Estimated by a model fitted to DFT

ML-r²SCAN+rVV10 predicts that tetragonal Gd2BiO2(001)/cubic PtSn2(110) has a work of separation of 1.97 J/m².
ML-r²SCAN+rVV10 predicts that cubic Nb3Au(100)/tetragonal Zr2Si(101) has a work of separation of 3.87 J/m².